Formula & Symmetry & Case & Theory & Work function [eV] \\
\hline
Ge2Ni & I4/mcm & (211) surface & ML-r2SCAN & 4.60 \\
HfCuH (112) surface & No. 129 & - & ML-r2SCAN & 3.76 \\